Estimated by a model fitted to DFT

formula & symmetry & case & functional & result \\
\hline
AlN & P63mc & Ni migration by the interstitial mechanism, wurtzite, charge +1 & ML-HSE06 & activation energy for migration 1.07 eV \\
In2O3 & Ia-3 & vacancy-mediated Ni diffusion, bixbyite, on In's site, paired with a vacancy of In, charge -3 & surrogate r2SCAN & migration energy 1.88 eV \\
zinc-blende GaP & - & -2 state of Ga-site Zr with an adjacent Ga vacancy & surrogate r2SCAN & diffusion barrier 2.14 eV \\
rock-salt MgO & - & interstitial I [+1] & ML-estimated r2SCAN & long-range migration barrier 1.67 eV \\